Q: What does ML-r2SCAN give for monoclinic RbAmW2O8 in No. 15 (remark: without LO-TO splitting)?
A: The highest-frequency Γ mode without LO–TO splitting is 916 1/cm.

Q: What does ML-r2SCAN give for orthorhombic Gd6Hf3Hg2S17 in No. 62 (remark: without LO-TO splitting)?
A: The highest-frequency Γ mode without LO–TO splitting is 379 1/cm.